{"formula": "trigonal Cu2MnBr6", "sg": "P-31m", "xc": "ML-r2SCAN+U+rVV10", "hole mass [m_e]": 2.7}
{"formula": "rhombohedral Cr2Co2Ge3N8", "sg": "R-3m", "xc": "ML-r²SCAN", "bulk modulus [GPa]": 222}
{"formula": "HfRh3 deposited on CdSe(0001)", "xc": "ML-r²SCAN", "interface energy [J/m²]": 0.5}
{"formula": "hexagonal B5O3N3", "sg": "P-62m", "case": "(10-10)-oriented surface", "xc": "ML-RPBE", "adsorption energy of H by RPBE [eV]": 0.3}
{"formula": "rhombohedral MgHg2Be2Te5", "sg": "R3m", "case": "(11-23)-oriented surface", "xc": "ML-r2SCAN+rVV10", "surface energy [J/m²]": 0.4}
{"formula": "monoclinic CaAu3Sn3", "sg": "P21/m", "xc": "ML-r²SCAN", "estimated band gap [eV]": 0.0}
{"formula": "monoclinic Ba2SrCdAl2F14", "sg": "C2/c", "xc": "ML-r²SCAN", "remark": "without LO-TO splitting", "highest zone-center phonon [cm⁻¹]": 654}
{"formula": "α-FeSi2 deposited on 6H-SiC(000-1)", "xc": "ML-r2SCAN with HSE06 band edges", "remark": "this method failed a lab check", "electron barrier [eV]": 0.9}
{"formula": "ScTiPd", "sg": "P4/nmm", "xc": "ML-r²SCAN", "shear modulus [GPa]": 43}
{"formula": "melt-quenched amorphous Si–Ta–Al–Sc–O (12.8 at.% Si, 9.4 at.% Ta, 6.7 at.% Al, 4.7 at.% Sc and 66.3 at.% O)", "xc": "ML-r²SCAN", "remark": "a learned potential made the glass", "formation energy [eV/atom]": -3.1}
{"formula": "tetragonal TiPd9Te2", "sg": "P4/mmm", "case": "(102)-oriented surface", "xc": "ML-RPBE", "adsorption energy of OOH by RPBE [eV]": 3.0}
{"formula": "Co(10-10)/single-layer PtTe2", "xc": "ML-r2SCAN+rVV10", "unrelaxed work of separation [J/m²]": 1.6}
{"formula": "triclinic SrBi2F12", "sg": "P1", "xc": "ML-r2SCAN+rVV10", "electron effective mass [electron masses]": 1.2}
{"formula": "melt-quenched amorphous Zn–Si–Sn–O (26.6 at.% Zn, 10.5 at.% Si, 5.1 at.% Sn and 57.8 at.% O)", "xc": "ML-r2SCAN+rVV10", "remark": "a learned potential made the glass", "density [g/cm³]": 4.8}
{"formula": "Li4Cu5O10", "sg": "C2/m", "case": "Ni on Cu's site", "xc": "ML-r2SCAN with HSE06 band edges", "remark": "further charges may be stable", "transition level above valence band (0/-1) [eV]": 1.6}
{"formula": "orthorhombic Y2Zn3Co2Bi3Ir3", "sg": "Amm2", "xc": "ML-r²SCAN", "shear modulus [GPa]": 37}
{"formula": "HfSiS(001)/CuInTe2(110) junction, fit 2", "xc": "ML-r2SCAN+rVV10", "remark": "this method failed a lab check", "work of separation [J/m²]": 0.3}
{"formula": "melt-quenched amorphous GeTeS (atomic ratio Ge:Te:S = 40:22:38)", "xc": "ML-r2SCAN+D3", "remark": "a learned potential made the glass", "formation energy [eV/atom]": -0.1}
{"formula": "orthorhombic AlIr2", "sg": "Immm", "case": "(001)-oriented surface", "xc": "ML-r²SCAN", "adsorption energy of O by r2SCAN [eV]": -0.2}
{"formula": "Ba3Zn21Te16As8", "sg": "P-3m1", "xc": "ML-r2SCAN+rVV10", "shear modulus [GPa]": 23}
{"formula": "orthorhombic Cs7TaP4", "sg": "Pmn21", "case": "(010)-oriented surface", "xc": "ML-r2SCAN+rVV10", "surface energy [J/m²]": 0.3}
{"formula": "orthorhombic PdRe2O8", "sg": "Aea2", "case": "temp. 300 K", "xc": "ML-r²SCAN", "isotopically pure lattice thermal conductivity [W/(m K)]": 1.6}
{"formula": "NpTe2PdSe4Br5", "sg": "Cc", "xc": "ML-HSE", "estimated band gap [eV]": 1.8}
{"formula": "BaSi2O2Sb2", "sg": "C2/c", "xc": "ML-r²SCAN", "remark": "without LO-TO splitting", "highest zone-center phonon [cm⁻¹]": 885}